A fitted model's guesses

the interface of BiScO₃ with KNbO₃, (001) orientation, at the in-plane lattice constant of PrScO₃ was studied in an ML model of a dielectric-dependent hybrid + SOC (remark: this method failed a lab check), where its valence band offset E_v(BiScO₃) − E_v(KNbO₃) equals 0.50 eV.
The point defect Si_P in Ba₂HgP₁₄Pb₂ (space group P4/nbm, no. 125) was studied in ML-HSE (remark: further charges may be stable), where its (+1/0) level relative to the valence band maximum equals 0.16 eV.